Estimates for ideal, clean interfaces

Crystal, Functional, Remark, Work of separation per unit area [J m-2]
Cmcm YGe3(021) on Fm-3m Ca(110), ML-estimated r²SCAN+rVV10, -, 2.02
P6_3/mmc Na3Sb (0001)/F-43m InSb (111)A, ML-estimated r²SCAN+rVV10, -, 0.72
Pm-3m LaCd (100)/R-3m RbTmS2 (10-11), ML-estimated r²SCAN+rVV10, this method failed a lab check: work of separation, 1.29
Fm-3m ThP (100)/P4/nmm CuMnAs (001), ML-estimated r²SCAN+rVV10, -, 2.24
Pm-3m VTc (110)/I4/mmm TiGa3 (112), ML-estimated r²SCAN+rVV10, -, 4.32
Fd-3m HfW2 (110)/R-3m SrSn2As2 (0001), ML-estimated r²SCAN+rVV10, -, 2.55
Fd-3m LaRh2(100) on Im-3m Nb(110), ML-estimated r²SCAN+rVV10, -, 3.86
Pnma Pd3B (001)/R-3m Bi (01-12), ML-estimated r²SCAN+rVV10, -, 1.82
Im-3m Ta(110) on Cmc21 Bi2SiO5(100), ML-estimated r²SCAN+rVV10, this method failed a lab check: work of separation, 4.26
P21/c MoO2(100) on P-3m1 ZrS2(0001), ML-estimated r²SCAN+rVV10, this method failed a lab check: work of separation, 0.53
P6_3/mcm Sc5Si3 (0001)/Fm-3m Pd (111), ML-estimated r²SCAN+rVV10, -, 4.24
P6_3/mcm Ti5Si3 (10-10)/Pm-3n W (100), ML-estimated r²SCAN+rVV10, -, 5.24